Values estimated by a neural network for possibly hypothetical materials.

Within ML-r2SCAN, a neutral Ga vacancy in AgGaS2 (I-42d) (Ga-rich) is found to have a formation enthalpy of 4.75 eV.
Vac_{Ir} (q = 0) in Pt₂Ir₉Ni (P4/mmm) (Ir-rich growth conditions) was studied in ML-r2SCAN, where its formation enthalpy equals 1.14 eV.
Within ML-r2SCAN+rVV10, Vac_{Sn} (q = 0) in Mn₂SnS₄ (Cmmm) (Sn-rich growth conditions) is found to have a formation enthalpy of 3.24 eV.
Vac_{Sb} (q = 0) in permingeatite (Cu₃SbSe₄) (Sb-rich growth conditions) was studied in ML-r2SCAN, where its formation enthalpy equals 1.86 eV.
Within ML-r2SCAN, a neutral Co vacancy in Co2MnIn (Fm-3m) (Co-rich) is found to have a formation enthalpy of 0.46 eV.
Va_{Li} (q = 0) in LiCuVTe₄ (Imma) (Li-rich growth conditions) was studied in ML-r2SCAN, where its formation enthalpy equals 1.92 eV.
Within ML-r2SCAN+rVV10, a neutral Te vacancy in BeTe (P6422) (Te-rich) is found to have a formation enthalpy of 3.79 eV.
Within ML-r2SCAN, a neutral Ni vacancy in FeCoNi2 (Pmmn) (Ni-rich) is found to have a formation enthalpy of 1.80 eV.
Vac_{Pr} (q = 0) in PrMn₂C₆ (Immm) (Pr-rich growth conditions) was studied in ML-r2SCAN, where its formation enthalpy equals 3.65 eV.
Vac_{S} (q = 0) in Pu₃S (I-42m) (S-rich growth conditions) was studied in ML-r2SCAN, where its formation enthalpy equals 4.69 eV.
Within ML-r2SCAN, Vac_{O} (q = 0) in Mg₂ZnOsO₆ (P2₁/c) (O-rich growth conditions) is found to have a formation enthalpy of 3.01 eV.
Vac_{Bi} (q = 0) in BiAlO₃ (R3c) (Bi-rich growth conditions) was studied in ML-r2SCAN, where its formation enthalpy equals 6.61 eV.